{"compound": "In0.75Al0.25As/Al0.3125Ga0.6875As0.4375Sb0.5625 on InP(001)", "method": "ML-HSE06+SOC", "predicted band gap of Al0.3125Ga0.6875As0.4375Sb0.5625 [eV]": 1.12}
{"compound": "GaSb/In0.25Al0.5625Ga0.1875As0.4375Sb0.5625 heterostructure, strained to InP (001)", "method": "ML-HSE06+SOC", "predicted band gap of In0.25Al0.5625Ga0.1875As0.4375Sb0.5625 [eV]": 1.27}
{"compound": "In0.5625Ga0.4375As0.0625Sb0.9375/AlSb heterostructure, strained to GaSb (001)", "method": "ML-HSE06+SOC", "predicted band gap of AlSb [eV]": 1.46}
{"compound": "ZnMgSe (Zn fraction 0.0625)/In0.25Al0.3125Ga0.4375Sb heterostructure, strained to InSb (110)", "method": "ML-HSE06+SOC", "predicted band gap of In0.25Al0.3125Ga0.4375Sb [eV]": 0.332}
{"compound": "In0.5625Al0.4375As0.9375P0.0625/In0.75Al0.125Ga0.125As heterostructure, strained to AlAs0.25Sb0.75 (001)", "method": "ML-HSE06+SOC", "predicted band gap of In0.75Al0.125Ga0.125As [eV]": 0.531}
{"compound": "AlAsSb (Sb fraction 0.375)/In0.5Ga0.5As0.5P0.5 heterostructure, strained to Hg0.375Mg0.625S (001)", "method": "ML-HSE06+SOC", "predicted band gap of In0.5Ga0.5As0.5P0.5 [eV]": 1.25}
{"compound": "InGaAs (In fraction 0.4375)/GaAsP (P fraction 0.8125) heterostructure, strained to GaAs0.1875P0.8125 (001)", "method": "ML-HSE06+SOC", "predicted band gap of GaAs0.1875P0.8125 [eV]": 2.11}
{"compound": "In0.1875Al0.8125Sb/In0.6875Ga0.3125As on In0.75Al0.25As(001)", "method": "ML-HSE06+SOC", "predicted band gap of In0.6875Ga0.3125As [eV]": 0.392}
{"compound": "SiGe (Ge fraction 0.71875)/Si0.78125Ge0.1875Sn0.03125 heterostructure, strained to Si0.25Ge0.75 (001)", "method": "ML-HSE06+SOC", "predicted band gap of Si0.78125Ge0.1875Sn0.03125 [eV]": 0.73}
{"compound": "In0.5625Ga0.4375As/Hg0.3125Cd0.5Mg0.1875S0.875Se0.125 on GaP(110)", "method": "ML-HSE06+SOC", "predicted band gap of Hg0.3125Cd0.5Mg0.1875S0.875Se0.125 [eV]": 1.42}
{"compound": "AlGaAs (Al fraction 0.875)/InGaAs (In fraction 0.4375) heterostructure, strained to InP (001)", "method": "ML-HSE06+SOC", "predicted band gap of In0.4375Ga0.5625As [eV]": 0.634}
{"compound": "MgZnO (Mg fraction 0.25)/ZnO heterostructure, strained to AlN (0001)", "method": "ML-HSE06+SOC", "predicted band gap of ZnO [eV]": 2.36}